These calculated values have been blurred a little, so none is exact.

The entry for B in place of Ge or Si at the interface of Si0.75Ge0.25 on Si(001) (1.69×10¹⁴ per cm²) (remark: the alloy is an ordered stand-in) records the approximate r2SCAN ΔE_seg (bulk Si → interface) as about -0.1 eV.
For Cu_i at the In0.5Al0.5P/In0.5Ga0.5P(001) heterointerface (1.55·10¹⁴ at./cm²), approximate r2SCAN gives the E(solute at interface) − E(solute in bulk In0.5Al0.5P) as 0.0 eV.
According to approximate r2SCAN, the E(solute at interface) − E(solute in bulk GaN) for Mg in place of Al or Ga at the interface of Al0.25Ga0.75N on GaN(0001) (2.85×10¹⁴ per cm²) equals about -0.04 eV.
With the approximate r2SCAN functional, the E(solute at interface) − E(solute in bulk In0.5Ga0.5P) for Te substituting for P at the In0.5Al0.5P/In0.5Ga0.5P(001) heterointerface (1.55·10¹⁴ at./cm²) works out to 0.04 eV.
This section concerns Be_Ge or Be_Si at the interface between Si and the Si0.75Ge0.25(001) substrate (1.66·10¹⁴ at./cm²) (remark: the alloy is an ordered stand-in), whose ΔE_seg (bulk Si → interface) in approximate HSE06 is about -0.23 eV.
The predicted E(solute at interface) − E(solute in bulk GaAs) for B replacing Al or Ga at the interface of Al0.25Ga0.75As grown on GaAs(001) (1.56·10¹⁴ at./cm²), using approximate HSE06, is -0.03 eV.
In this work, the E(solute at interface) − E(solute in bulk Si0.25Ge0.75) for the Ge/Si0.25Ge0.75(001) heterojunction with an interfacial Ge or Si atom replaced by P (0.79·10¹⁴ at./cm²) (remark: the alloy is an ordered stand-in) at the approximate r2SCAN level is about 0.0 eV.
Evaluating the ΔE_seg (bulk Si → interface) for O_i at the Si0.5Ge0.5/Si(001) heterointerface (1.69·10¹⁴ at./cm²) (remark: the alloy is an ordered stand-in) with approximate HSE06 gives about -0.08 eV.
[approximate r2SCAN] The ΔE_seg (bulk Ge → interface) for Al in place of Ge or Si at the interface of Ge on Si(001) (1.69×10¹⁴ per cm²) is about 0.17 eV.
What does approximate HSE06 give for the ΔE_seg (bulk Ge → interface) of Bi in place of Ge or Si at the interface of Ge on Si0.25Ge0.75(001) (1.59×10¹⁴ per cm²) (remark: the alloy is an ordered stand-in)? 0.0 eV.
Next is Cd replacing Al, Ga or In at the interface of In0.5Al0.5P grown on (001) In0.5Ga0.5P (1.55·10¹⁴ at./cm²), where approximate r2SCAN puts the E(solute at interface) − E(solute in bulk In0.5Ga0.5P) at about 0.07 eV.
At the approximate r2SCAN level, the ΔE_seg (bulk Si → interface) for H_i at the Si0.5Ge0.5/Si(110) heterointerface (0.6·10¹⁴ at./cm²) (remark: the alloy is an ordered stand-in) is about 0.07 eV.
